A fitted model's guesses for real and hypothetical materials

1. C4 Cs1 K1 N4 Ni1 (space group C2/c, #15): ML-DFT-HSE06 estimated band gap 4.87 eV
2. Pb3 Rh2 Se3 (space group R-3, #148): ML-DFT-HSE06 estimated band gap 0.23 eV